Calculated results with some random noise added

approximate HSE06 predicts that a nearest-neighbor pair of an O vacancy and a vacancy on the O site in rutile (TiO2) (remark: sensitive to the host's soft mode; v_O–v_O(+4) may not be converged) has a +4/0 level relative to the VBM of 2.64 eV.
approximate HSE06 gives Mg at a Hf site in monoclinic HfO2 (remark: the host may rearrange around Mg_Hf(+2); the host may rearrange around Mg_Hf(+1)) a transition level above valence band (+2/+1) of 0.51 eV.
approximate HSE06 gives Ta at a site normally held by Hf as a nearest neighbour of the F_O substitutional defect in HfZrO4 in Pc (an ordered alloy) (remark: some electrons of Ta_Hf(-3) may be the host's own) a binding energy for F_O(+1) + Ta_Hf(-3) → F_O–Ta_Hf(-2) of 0.16 eV.
approximate HSE06 gives one Ge atom in place of a host Si atom adjacent to substitutional Sc on the Si site in 4H-SiC an equilibrium binding energy at the conduction band's bottom of -0.14 eV.
approximate DFT (r2SCAN) predicts that interstitial vanadium diffusion in cubic gallium antimonide in F4̄3m (zinc-blende, q = +1, unpaired electrons: 4) (remark: In r2SCAN, at the lowest form, a mostly filled level lies 0.12 eV above the host's conduction edge, so with that method's gap the defect may not hold this charge there) has a 3D migration energy barrier Em of 1.1 eV.
approximate HSE06 predicts that one O atom in place of a host F atom and Na at a site normally held by Ca on neighbouring sites in cubic CaF2 has a binding energy (positive if they attract) (Fermi level at mid-gap) of -0.44 eV.
approximate HSE06 gives a complex of a Hf atom occupying a Si site and Zr substituting for Si in α-quartz SiO2 in P3221 an equilibrium binding energy at the conduction band's bottom of -0.02 eV.
approximate HSE06 predicts that the nearest-neighbour configuration of a vacancy left by a missing N atom and Ca occupying one Ga site in alpha-GaN has a thermodynamic charge transition level (+2/+1) from the valence band of 1.27 eV.
approximate HSE06 gives Sb at a site normally held by Si immediately neighbouring Ni at an interstitial site in diamond cubic Si in Fd-3m a binding energy (positive if they attract) (Sb_Si(+1) + Ni_i(0) → Sb_Si–Ni_i(+1)) of 0.02 eV.
approximate HSE06 predicts that a complex of substitutional Si on the Al sublattice and a Si atom occupying an Al site in α-Al2O3 has an energy released by the reaction Si_Al(+1) + Si_Al(+1) → Si_Al–Si_Al(+2) of -1.19 eV.
approximate HSE06 gives a B atom occupying a Si site next to an Y atom occupying a Hf site in hafnon, HfSiO4 a Fermi-level-dependent binding energy at the valence band's top of 0.33 eV.
approximate HSE06 gives Si on La's site next to interstitial O in A-La2O3 (remark: the host may rearrange around O_i(+2)) a binding energy (positive if they attract) (Fermi level at the host's own trapped hole's level) of -0.17 eV.
approximate HSE06 gives a single W vacancy paired with a single Ta atom replacing W at nearest-neighbour distance in bulk 2H-WSe2 (remark: at or just beyond a band edge in HSE06) a +1/0 level relative to the VBM of -0.72 eV.
approximate HSE06 predicts that a nearest-neighbor pair of an extra, interstitial N atom and Zr in place of one Al atom in wurtzite AlN in P63mc has a transition level above valence band (+2/+1) of 0.11 eV.
approximate HSE06 gives an extra O atom between lattice sites paired with interstitial O at nearest-neighbour distance in monoclinic Ga2O3 a binding energy of the pair in charge state 0 of 0.54 eV.
approximate HSE06 gives a complex of Al substituting for Mg and a vacant O site at nearest-neighbour separation in rock-salt MgO a thermodynamic charge transition level (+3/+2) from the valence band of 1.99 eV.
approximate HSE06 gives Se replacing a S atom paired with interstitial H in 2H-MoS2 in P63/mmc a +1/0 level relative to the VBM of 1 eV.
approximate HSE06 predicts that a complex of substitutional boron on the germanium sublattice and tin in place of one germanium atom in germanium has a binding energy, neutral complex from neutral partners of 0.38 eV.
approximate HSE06 gives arsenic in place of one carbon atom next to phosphorus substituting for carbon in diamond (C) (remark: As_C–P_C(0) has rearranged away from the named sites; the host may rearrange around As_C–P_C(0)) a transition level for +2/0 relative to the VBM of 2.9 eV.
approximate HSE06 predicts that the O-on-As substitution as a nearest neighbour of Te on the As sublattice in zinc-blende AlAs in F-43m (remark: the host may rearrange around O_As–Te_As(0)) has a (+2/0) level measured from the valence band maximum of 0.63 eV.
approximate HSE06 gives B on Si's site next to a vacancy of N in Si2N2O in Cmc21 (remark: B_Si–v_N(+2) can rearrange into a lower defect; B_Si–v_N can rearrange into a lower defect; v_N can rearrange into a lower defect) an association energy for B_Si(+1) + v_N(+1) → B_Si–v_N(+2) of 3.98 eV.
approximate r2SCAN gives diffusing P interstitials [-1] in garnet Y3Al5O12 (remark: In r2SCAN a form with the displaced host atom further from the guest, or the host further rearranged, lies up to 0.3 eV below the lowest compact form) a migration barrier (in all three dimensions) of 0.4 eV.
approximate HSE06 gives the In_Sn-N_O complex in rutile SnO2 in P42/mnm (remark: In_Sn–N_O(+4) may not be converged) a +4/+3 ionization level above the VBM of 1.36 eV.
approximate HSE06 predicts that a V_S vacancy next to a vacant W site in 2H-WS2 in P63/mmc has a charge-conserving binding energy for v_S(0) + v_W(0) → v_S–v_W(0) of 2.36 eV.